ML-r2SCAN+rVV10 predicts that Sr5OSe4 (#79) has an elastic stiffness C13 of 20 GPa.
ML-r²SCAN gives Zn4NiAg3Ba2 (#115) an elastic stiffness C13 of 49 GPa.
ML-r²SCAN gives Co5Al25Ti4Y12 (#123) an elastic stiffness C13 of 54 GPa.
ML-r²SCAN predicts that Li12Hf5Sn4Mo15 (Imma) has an elastic stiffness C13 of 61 GPa.
ML-r²SCAN predicts that ZnMn4Ta3Se4S8 (#119) has an elastic stiffness C13 of 29 GPa.
ML-r²SCAN predicts that Ti5SiNi2Pt5 (#123) has an elastic stiffness C13 of 162 GPa.
ML-r²SCAN gives AlAg2Mg3 (#123) an elastic stiffness C13 of 60 GPa.
ML-r2SCAN+rVV10 and r2SCAN gives Bi2Ga2Sr2TeS7 (#4) an elastic stiffness C13 of 24 GPa.
ML-r²SCAN predicts that Ti6SiSb2 (#189) has an elastic stiffness C13 of 87 GPa.
ML-r2SCAN+rVV10 predicts that Ba18MgRh7Au3 (P-3) has an elastic stiffness C13 of 15 GPa.
ML-r²SCAN gives GaZnZr (#194) an elastic stiffness C13 of 71 GPa.
ML-r²SCAN predicts that Cu3ZnGa3Ge2 (P-62m) has an elastic stiffness C13 of 70 GPa.
ML-r2SCAN+U predicts that AgCoGaF6 (P-31c) has an elastic stiffness C13 of 42 GPa.
ML-r²SCAN gives Sn4Pt2YBa (#38) an elastic stiffness C13 of 58 GPa.
ML-r2SCAN+rVV10 gives HfSiTe10 (#8) an elastic stiffness C13 of 13 GPa.
ML-r²SCAN gives Sc2Pr2SrO7 (#139) an elastic stiffness C13 of 98 GPa.
ML-r²SCAN predicts that Ga3Sc2Y (#123) has an elastic stiffness C13 of 66 GPa.
ML-r²SCAN gives Mn5Al4Ta (#123) an elastic stiffness C13 of 78 GPa.
ML-r2SCAN+rVV10 gives TbBiO2Cl2 (P21/c) an elastic stiffness C13 of 32 GPa.
ML-r²SCAN predicts that Pt2LiH7 (#139) has an elastic stiffness C13 of 41 GPa.
ML-r²SCAN predicts that Nb4Ta (#87) has an elastic stiffness C13 of 151 GPa.
ML-r²SCAN predicts that Sn2Al4Ti3 (#189) has an elastic stiffness C13 of 69 GPa.
ML-r²SCAN predicts that Sc3Cu2Ge6Mo10Ir9 (#123) has an elastic stiffness C13 of 167 GPa.
ML-r²SCAN predicts that TaCoRhAu (R-3m) has an elastic stiffness C13 of 147 GPa.
ML-r²SCAN predicts that LiZr2B4Mo2 (#43) has an elastic stiffness C13 of 104 GPa.
ML-r²SCAN gives HgTaF6 (P-1) an elastic stiffness C13 of 11 GPa.
ML-r²SCAN predicts that MoTaSi2Sb2 (#99) has an elastic stiffness C13 of 81 GPa.
ML-r²SCAN predicts that Tl2BaGe2 (#164) has an elastic stiffness C13 of 25 GPa.
ML-r2SCAN+U and HSE06 gives SnHgZnF6 (#149) an elastic stiffness C13 of 45 GPa.
ML-r²SCAN predicts that Sn12Fe12Ta5Mg3As2 (#71) has an elastic stiffness C13 of 60 GPa.
ML-r2SCAN+U+rVV10 gives NiGeO3 (#148) an elastic stiffness C13 of 130 GPa.
ML-r²SCAN gives Au3LaC3 (#156) an elastic stiffness C13 of 62 GPa.